Q: What does ML-r²SCAN+rVV10 with HSE06 band edges give for BaO$_{2}$(001) on t-HfO$_{2}$(001)?
A: The hole barrier from BaO$_{2}$ into HfO$_{2}$ is 2.2 eV.

Q: What does ML-r²SCAN+rVV10 give for a ($\bar{2}$11)-oriented surface of Na-Mg compound Na$_{13}$Mg$_{2}$ in P$\bar{1}$?
A: The work function is 2.9 eV.